A fitted model's guesses for materials that may not exist:

## Si0.0625Fe0.9375/Si on Ge0.9Sn0.1(110)
ML-HSE06 + SOC results
remark: this method failed a lab check
conduction band lineup (second layer measured from the first layer): -0.42 eV

## SrAl2Se4 (I-4)
ML-r2SCAN+rVV10 results
effective mass of electrons: 0.39 m_0

## Na4MnO4 (P-42_1c)
ML-r2SCAN+U results
shear modulus G: 23.8 GPa

## In2Ga3Si (R-3m)
ML-hybrid DFT (HSE06) results
estimated band gap Eg: 0.00 eV

## AlCuAg7PdAu6 (Amm2)
ML-DFT (r2SCAN) results
shear modulus G: 30.3 GPa

## PdGa5 on Si(111)
ML-r2SCAN with HSE06 band edges results
remark: this method failed a lab check
barrier height ΦBn: 0.72 eV

## SiC (F-43m), As_{Si}
ML-hybrid DFT (HSE06) results
remark: further charges may be stable
charge-state transition level (+1/0) referenced to the VBM: 2.24 eV

## LaRu2 contact on InAlAs2(001)
ML-DFT (r2SCAN) results
interfacial energy per unit area (γ_int): -1.32 J/m2

## SrIn2P2(0001)/CaZn2As2(10-11) heterojunction
ML-r2SCAN+rVV10 with HSE06 band edges results
valence band lineup (film measured from the substrate): 0.10 eV

## BaBe4SnO7(10-11) surface (P6_3mc), from the bulk band edges
ML-hybrid DFT (HSE06) results
valence band maximum below the vacuum level: 6.65 eV

## glassy (HfO2)0.953(Y2O3)0.047
ML-r2SCAN+rVV10 results
remark: a learned potential made the glass
dens.: 9.17 g cm⁻³

## IrSi2(10-10) surface (P-3m1)
ML-RPBE results
RPBE-calculated hydrogen adsorption energy ΔE_H*: -0.43 eV

## BaZn9Al2(0 0 1) surface (I4_1/amd)
ML-DFT (r2SCAN) results
surface energy σ: 0.89 J/m2

## glassy (HfO2)0.42(ZrO2)0.38(SiO2)0.2
ML-r2SCAN+rVV10 results
remark: a learned potential made the glass
E-modulus: 125 GPa

## GdSbSi2O7 (Cmme), 300 K
ML-r2SCAN+U results
monoisotopic lattice thermal conductivity: 3.5 W/mK

## glassy Ta8Ge29As52Se11
an ML model of a learned potential results
dens.: 5.01 g cm⁻³